Machine-learning estimates for known or invented materials.

| formula | space group | theory | remark | result |
|---|---|---|---|---|
| bilayer CrTe3 | - | ML-r²SCAN+rVV10 | this method failed a lab check | interlayer separation energy 0.417 J/m² |
| GaP0.125As0.875/In0.5Al0.5As0.125P0.875 heterojunction, strained to In0.25Ga0.75As (110) | - | ML-HSE06 + SOC | this method failed a lab check | band offset VBM(GaAs0.875P0.125) − VBM(In0.5Al0.5As0.125P0.875) 0.66 eV |
| ordered Ba0.25Sr1.75LiO5 | P21/c | ML-r²SCAN, quasi-harmonic to first order | - | direction-averaged linear expansion coefficient αL(300 K) computed with the r2SCAN functional 19.1 ppm/K |
| Zn2Al3Si5GeSb7 | Cmmm | ML-DFT (r2SCAN) | - | bulk modulus K 60 GPa |